{"compound": "CdO4SnZn(210) surface", "space_group": "Pnma, No. 62", "system": "from the bulk band edges", "method": "ML-r²SCAN", "valence band maximum below the vacuum level [eV]": 6.56}
{"compound": "Sc2Zn3Zr", "space_group": "P-3m1, No. 164", "method": "ML-r²SCAN", "B0 [GPa]": 92}
{"compound": "Ti2In5/InGaAs2(001) interface", "method": "ML-r2SCAN with HSE06 band edges", "remark": "this method failed a lab check", "electron barrier height [eV]": -0.12}
{"compound": "bilayer of CdAlCl4", "method": "ML-r2SCAN+rVV10", "remark": "this method failed a lab check", "interlayer separation energy [J/m^2]": 0.165}
{"compound": "N2ScV(11-20) surface", "space_group": "P-6, No. 174", "method": "ML-RPBE", "RPBE-calculated adsorption energy E_ads for H2O [eV]": -0.88}
{"compound": "amorphous Zr82Te9Ta9", "method": "ML-r²SCAN", "remark": "a learned potential made the glass", "formation energy [eV atom⁻¹]": -0.06}
{"compound": "melt-quenched amorphous Se-Si-Ge (17 at.% Si and 8 at.% Ge, balance Se)", "method": "ML-r2SCAN+D3", "remark": "a learned potential made the glass", "formation energy [eV atom⁻¹]": -0.23}
{"compound": "Ba3Al6Ga2Se2O12", "space_group": "P-1", "method": "ML-r²SCAN", "r2SCAN-calculated ε_inf": 3.38}
{"compound": "melt-quenched amorphous Se-Si-Sb (16 at.% Si and 11 at.% Sb, balance Se)", "method": "ML-r2SCAN with HSE06's shift", "remark": "a learned potential made the glass; this method failed a lab check", "predicted Eg (Tauc) [eV]": 1.64}
{"compound": "ZnO(0001)A (P6_3mc)/GaSe(0001) (P6_3/mmc) interface", "method": "ML-r2SCAN+rVV10", "remark": "this method failed a lab check", "work of interfacial separation [J/m^2]": 0.59}
{"compound": "LiMnAsO4", "space_group": "Cmcm", "system": "(010) surface, from the bulk band edges", "method": "ML-r2SCAN+U", "valence band maximum below the vacuum level [eV]": 7.17}
{"compound": "TaSi2/4H-SiC(000-1) interface", "method": "ML-r2SCAN with HSE06 band edges", "remark": "this method failed a lab check", "electron barrier height [eV]": 1.40}
{"compound": "melt-quenched amorphous SnPON (30.9 at.% Sn, 7.2 at.% P, 26 at.% O and 35.9 at.% N)", "method": "ML-r2SCAN+rVV10", "remark": "a learned potential made the glass", "formation energy [eV atom⁻¹]": -0.90}
{"compound": "C2VZr(20-21) surface", "space_group": "P6_3/mmc, No. 194", "method": "ML-r²SCAN", "γ_surf [J/m^2]": 2.23}
{"compound": "GaHo2Si3(010) surface", "space_group": "Fmmm, No. 69", "method": "an ML model of the study of adsorption in HSE06 (starting from r2SCAN's structures)", "ΔE_H* (HSE06) [eV]": -0.17}
{"compound": "Zr3Al2Si3N10", "space_group": "Imm2", "method": "ML-r2SCAN, quasi-harmonic to first order", "direction-averaged linear expansion coefficient αL(300 K) computed with the r2SCAN functional [×10⁻⁶ K⁻¹]": 4.0}